Estimated by a model fitted to DFT

{"compound": "In (001) on top of RuGa2 (001)", "method": "surrogate r2SCAN+rVV10", "remark": "this method failed a lab check: work of separation", "work of separation per unit area [J/m^2]": 2.01}
{"compound": "TiS3 (001) on top of LiNbO3 (11-20)", "method": "surrogate r2SCAN+rVV10", "work of separation per unit area [J/m^2]": 0.18}
{"compound": "ScGe2 (001) on top of CuAl2 (101)", "method": "surrogate r2SCAN+rVV10", "work of separation per unit area [J/m^2]": 1.99}
{"compound": "R-3m Ti5Al2C3(0001) on Pm-3m TiIr3(111)", "method": "surrogate r2SCAN+rVV10", "work of separation per unit area [J/m^2]": 5.47}
{"compound": "InGaO3 (0001) on top of orthorhombic SrZrO3 (001)", "method": "surrogate r2SCAN+rVV10", "work of separation per unit area [J/m^2]": 1.8}
{"compound": "Al (110) on top of AcH2 (110)", "method": "surrogate r2SCAN+rVV10", "work of separation per unit area [J/m^2]": 1.05}
{"compound": "TaGe2 (10-10) on top of AlAs (110)", "method": "surrogate r2SCAN+rVV10", "remark": "this method failed a lab check: work of separation", "work of separation per unit area [J/m^2]": 1.48}
{"compound": "P63/mmc Ru(0001) on P-3m1 Ge2As2Te5(0001)", "method": "surrogate r2SCAN+rVV10", "remark": "this method failed a lab check: work of separation", "work of separation per unit area [J/m^2]": 1.98}
{"compound": "TbZn (111) on top of YbPd (110)", "method": "surrogate r2SCAN+rVV10", "work of separation per unit area [J/m^2]": 2.17}
{"compound": "TiSi2 (111) (Fddd) on top of NbIr (101)", "method": "surrogate r2SCAN+rVV10", "work of separation per unit area [J/m^2]": 3.85}
{"compound": "LaMg3 (110) on top of WC (11-20)", "method": "surrogate r2SCAN+rVV10", "work of separation per unit area [J/m^2]": 3.18}
{"compound": "CoSn (20-21) on top of Ti6Ge5 (110)", "method": "surrogate r2SCAN+rVV10", "work of separation per unit area [J/m^2]": 3.57}
{"compound": "CaO2H2 (0001) on top of ZnPdF6 (0001)", "method": "surrogate r2SCAN+rVV10", "work of separation per unit area [J/m^2]": 0.74}
{"compound": "Ag3Sn (001) on top of TaB (001)", "method": "surrogate r2SCAN+rVV10", "work of separation per unit area [J/m^2]": 2.61}
{"compound": "C2/m Pt3Si(10-1) on P-4m2 AlInP2(112) [zincblende (110)]", "method": "surrogate r2SCAN+rVV10", "remark": "this method failed a lab check: work of separation", "work of separation per unit area [J/m^2]": 2.2}
{"compound": "Cu (100) on top of BiOI (001)", "method": "surrogate r2SCAN+rVV10", "remark": "this method failed a lab check: work of separation", "work of separation per unit area [J/m^2]": 0.6}
{"compound": "P42/mnm CoGa3(001) on I4/mmm SrGa4(112)", "method": "surrogate r2SCAN+rVV10", "work of separation per unit area [J/m^2]": 2.15}
{"compound": "Fm-3m CoSi2(111) on Cmmm Ta5B6(010)", "method": "surrogate r2SCAN+rVV10", "work of separation per unit area [J/m^2]": 4.07}
{"compound": "Zr (10-10) on top of MgAg (111)", "method": "surrogate r2SCAN+rVV10", "work of separation per unit area [J/m^2]": 2.61}
{"compound": "ZnPtF6 (01-12) on top of CaTiO3 (100)", "method": "surrogate r2SCAN+rVV10", "work of separation per unit area [J/m^2]": 1.21}
{"compound": "YB6 (110) on top of TmMg (100)", "method": "surrogate r2SCAN+rVV10", "work of separation per unit area [J/m^2]": 3.52}
{"compound": "A15 W (111) on top of V (110)", "method": "surrogate r2SCAN+rVV10", "work of separation per unit area [J/m^2]": 5.85}
{"compound": "Ni (111) on top of KYS2 (10-14)", "method": "surrogate r2SCAN+rVV10", "remark": "this method failed a lab check: work of separation", "work of separation per unit area [J/m^2]": 1.26}
{"compound": "ZrGe (001) on top of NdNbO4 (22-1)", "method": "surrogate r2SCAN+rVV10", "remark": "this method failed a lab check: work of separation", "work of separation per unit area [J/m^2]": 1.49}